Estimates, from a fitted model

# ML-estimated total thermal conductivity [W m⁻¹ K⁻¹]; ML-estimated melting temperature [kelvin]
CuBiSBr2 0.73, 760
ZnO0.05Se0.95 6.5, 1700
Ba4Se7 1.00, 1300
Ba2Bi2B4Se11 0.66, 1100
cubic CuCr1.61Sn0.39S4 (Fd-3m) 1.67, 1400
orthorhombic Pt4Er2.94Ho0.06P4 (Immm) 8.3, 1900
AlGe2As 27.4, 1200
Ga2SiO5 6.5, 1800